Machine-learning estimates, not calculations

3C-SiC, nearest-neighbour configuration of As occupying one C site and a single O interstitial; ML-predicted HSE06; binding energy (positive if they attract) (As_C(+1) + O_i(0) → As_C–O_i(+1)): -0.19 eV
zinc-blende GaAs, Si_As-F_i complex; ML-estimated HSE06; binding energy (positive if they attract) (Si_As(-1) + F_i(+1) → Si_As–F_i(0)): 0.92 eV
α-quartz SiO2, Sn_Si-Sr_Si pair; estimated HSE06; fixed-charge binding energy for Sn_Si(0) + Sr_Si(+2) → Sn_Si–Sr_Si(+2): 0.53 eV
sapphire (Al2O3), Mn substituting for Al directly beside substitutional C on the Al site; ML-estimated HSE06; binding energy for C_Al(-2) + Mn_Al(-1) → C_Al–Mn_Al(-3): 0.83 eV
diamond cubic Si (space group Fd-3m), complex of Li at an interstitial site and F occupying one Si site at nearest-neighbour separation; surrogate HSE06; reaction energy gain for F_Si(+1) + Li_i(+1) → F_Si–Li_i(+2): 0.45 eV
hexagonal La2O3, complex of the B-on-La substitution and one Cl atom in place of a host O atom at nearest-neighbour separation; ML-HSE06; binding energy (Fermi level at mid-gap): 1.31 eV
wurtzite GaN, Co_i-Cu_i pair; ML-predicted HSE06; complex binding energy for total charge +2: -0.02 eV
tetragonal SrTiO3, Cl interstitial beside Sn substituting for Ti; surrogate HSE06; binding energy of the pair in charge state 0: -0.08 eV